These calculated values have been blurred a little, so none is exact

Calculations on oxygen hopping between interstitial positions in C54 titanium disilicide (space group Fddd) with approximate r2SCAN yield an energy barrier for migration along [1 0 0] of 0.59 eV.